Approximate values: calculated results with some random noise added.

The approximate r²SCAN+rVV10 prediction for the separation work of the Cu (111)/Al2O3 (0001) (corundum structure) interface (remark: this method failed a lab check: a work of adhesion's change between two substrates) is 1.3 J/m^2.
The approximate r²SCAN data give the metastable acceptor ionization energy (0/−) for Mg on Hf's site next to interstitial H in HfZrO4 (Pc, an ordered alloy) as 0.16 eV.
The entry for Hg in W at 750 K records the approximate r²SCAN minimum segregation energy as about -2.11 eV.
As for a scandium-on-titanium substitution complexed with an aluminum-on-titanium substitution in antiferrodistortive STO (remark: sensitive to the host's soft mode; the perfect host can distort, which the reference lacks; the host may rearrange around Al_Ti–Sc_Ti(0)), the binding energy Eb for Fermi level at the host's own trapped hole's level (positive = bound) with approximate HSE comes out at 0.8 eV.
Next is InAs0.375P0.625/In0.75Al0.25As on In0.75Al0.25As(001), where approximate HSE06 + spin-orbit coupling puts the band offset CBM(second layer) − CBM(first layer) at -0.21 eV.
The short answer is that the approximate r²SCAN with HSE06 band edges Schottky barrier height for holes for the HfO2/Cr3Ru interface (remark: a learned potential made the glass; doubtful) is 3.89 eV.
System: lithium in an interstitial position complexed with a barium-on-hafnium substitution in baddeleyite-type hafnia (remark: the host may rearrange around Ba_Hf(0)); functional: approximate HSE; binding energy Eb for neutral defects (positive = bound): 4.17 eV.
